Estimated by a model fitted to DFT

We ran ML-HSE06 on the P_Ge-Pt_Ge complex in diamond-cubic Ge in Fd-3m and found that its binding energy (positive if they attract) (Fermi level at the conduction band's bottom) is 0.84 eV.
When a nearest-neighbor pair of sulfur replacing an oxygen atom and hafnium in place of one silicon atom in α-quartz SiO2 is calculated with surrogate HSE06 (remark: shallow levels aren't counted), the thermodynamic charge transition level (+3/+2) from the valence band is 0.47 eV.
We ran ML-HSE06 on a nearest-neighbor pair of substitutional Zr on the Zn sublattice and substitutional Ag on the Zn sublattice in wurtzite ZnO and found that its binding energy (positive if they attract) (Fermi level at mid-gap) is 1.06 eV.
We ran ML-predicted HSE06 on K on Zr's site next to interstitial N in monoclinic ZrO2 and found that its binding energy with pair and constituents neutral is 3.81 eV.
We ran ML-estimated HSE06 on substitutional Ag on the Al site as a nearest neighbour of an empty Al lattice site in corundum (Al2O3) and found that its stabilization energy of the pair in Ag_Al(-1) + v_Al(-1) → Ag_Al–v_Al(-2) is 0.79 eV.
We ran ML-estimated HSE06 on the N_B-Cl_i pair in h-BN in P63/mmc and found that its energy gain upon N_B(0) + Cl_i(0) → N_B–Cl_i(0) is 3 eV.
When interstitial Fe next to interstitial Li in α-quartz GeO2 is calculated with ML-HSE06, the binding energy associated with Fe_i(+2) + Li_i(+1) → Fe_i–Li_i(+3) is -1.17 eV.
We ran ML-predicted HSE06 on the Ga_O-Y_Si complex in Si2N2O in Cmc21 and found that its energy lowering upon pairing, Ga_O(+1) + Y_Si(-1) → Ga_O–Y_Si(0) is 2.09 eV.
When the nearest-neighbour pair of Fe on the In sublattice and the Fe_i defect in bixbyite In2O3 is calculated with ML-estimated HSE06, the reaction energy gain for Fe_In(0) + Fe_i(+1) → Fe_In–Fe_i(+1) is 0.92 eV.
When Zn on Ga's site next to interstitial Be in β-Ga2O3 is calculated with estimated HSE06 (remark: shallow levels aren't counted), the +2/+1 level, VBM-referenced is 0.16 eV.
When a complex of an Au_C substitution and carbon in place of one silicon atom in 4H-SiC is calculated with estimated HSE06, the energy gain upon Au_C(0) + C_Si(0) → Au_C–C_Si(0) is 2.05 eV.
When Ag on Ga's site next to C on N's site in wurtzite GaN is calculated with ML-predicted HSE06 (remark: shallow levels aren't counted), the (+2/+1) level measured from the valence band maximum is 1.04 eV.
When La migration by the vacancy mechanism in CdTe in F-43m (zinc-blende, on Cd's site, paired with a vacancy of Cd, charge -1) is calculated with ML-predicted HSE06, the diffusion barrier is 1.47 eV.
We ran surrogate r2SCAN on migration of interstitial boron in HfO2 in Pca21 (polar orthorhombic, charge +1) and found that its long-range migration barrier is 1.04 eV.
When substitutional Sc on the Co sublattice diffusing with a Co vacancy in CoSi2 in Fm-3m (fluorite-type) is calculated with ML-predicted r2SCAN, the activation energy for migration is 2.77 eV.
When Mn atom at an interstitial site carrying total charge +2 in AlN (wurtzite) is calculated with ML-r2SCAN, the activation energy for migration is 1.96 eV.
We ran surrogate HSE06 on the F_Si-Si_i pair in diamond cubic Si and found that its binding energy with pair and constituents neutral is 4.17 eV.
When Cd on Ca's site next to Hf on Ca's site in CaF2 in Fm-3m is calculated with ML-estimated HSE06 (remark: shallow levels aren't counted), the +2/0 level relative to the VBM is 7.18 eV.
We ran ML-estimated HSE06 on Ba on Hf's site next to interstitial Cu in Hf0.5Zr0.5O2 in hafnia's polar orthorhombic form, with Hf and Zr in alternate (001) planes and found that its neutral binding energy is 5.18 eV.
When Br migration by the vacancy mechanism in MgO in Fm-3m (rock-salt, on O's site, paired with a vacancy of O, charge -1) is calculated with ML-estimated r2SCAN, the migration barrier is 4.9 eV.
We ran ML-predicted r2SCAN on Br atom at an interstitial site in the +3 charge state in SnO2 (rutile) and found that its migration barrier is 1.14 eV.
When Co in interstitial configuration carrying total charge +3 in ZnTe (zinc-blende) is calculated with surrogate r2SCAN, the migration enthalpy is 1.05 eV.
We ran ML-predicted r2SCAN on interstitial Pt diffusion in GaSb in F-43m (zinc-blende, charge +2) and found that its migration barrier is 0.88 eV.
When the Sc vacancy paired with a Fe_i interstitial in cubic Sc2O3 in Ia-3 is calculated with ML-estimated HSE06 (remark: shallow levels aren't counted), the 0/-1 ionization level above the VBM is 2.67 eV.
We ran surrogate HSE06 on the B_In-Na_i pair in zinc-blende InP and found that its binding energy evaluated at mid-gap is 0.01 eV.
When As_P + V_P complex [-1] in GaP in F-43m (zinc-blende) is calculated with ML-predicted HSE06, the kinetic barrier to long-range diffusion is 2.79 eV.
We ran estimated HSE06 on a complex of substitutional Ag on the Si sublattice and a Si_i interstitial in SiGe, ordered as zinc blende (the real alloy is random) (remark: shallow levels aren't counted) and found that its transition level below conduction band (+1/0) is 0.7 eV.
We ran estimated HSE06 on Lu at a site normally held by Al in the first coordination shell of substitutional Zr on the Al site in rhombohedral LaAlO3 (remark: shallow levels aren't counted) and found that its +2/+1 ionization level above the VBM is 0.19 eV.
When the +1 state of F on O moving with a neighbouring V_O in tetragonal SrTiO3 is calculated with surrogate r2SCAN, the migration barrier is 1.74 eV.
When the Mn interstitial adjacent to a single Cd atom replacing Si in ZrSiO4 in I41/amd is calculated with surrogate HSE06 (remark: shallow levels aren't counted), the transition level for +3/+2 relative to the VBM is 0.74 eV.
We ran ML-predicted HSE06 on Fe on Ga's site next to Mg on Ga's site in zinc-blende GaAs and found that its binding energy with pair and constituents neutral is 0.2 eV.
When vacancy-mediated barium diffusion in Ta in Im-3m (bcc, on Ta's site, paired with a vacancy of Ta) is calculated with estimated r2SCAN, the migration barrier is 1.42 eV.